Estimated by a model fitted to DFT

* HfO2 (Pca21), Ta on Hf's site next to interstitial Co: ML-estimated HSE06 hybrid DFT E_bind (isolated defects minus complex) for Ta_Hf (q = -5) + Coᵢ (q = -1) ⇌ (Ta_Hf-Coᵢ) (q = -6) 0.55 eV